Crystal, Theory, Remark, Gravimetric density [g/cm3]
"amorphous Fe-Cu-P (19 at.% Cu and 17 at.% P, balance Fe)", ML-r2SCAN meta-GGA, a learned potential made the glass, 7.39
"amorphous SiAlYON (22.6 at.% Si, 9.8 at.% Al, 5.3 at.% Y, 51.1 at.% O and 11.2 at.% N)", ML-r2SCAN+rVV10, a learned potential made the glass, 3.09
"amorphous Fe-Zr (19 at.% Zr, balance Fe)", ML-r2SCAN meta-GGA, a learned potential made the glass, 7.46
amorphous lanthanum hafnium titanium oxide (La0.45Hf0.28Ti0.27O1.775), ML-r2SCAN+rVV10, a learned potential made the glass, 6.55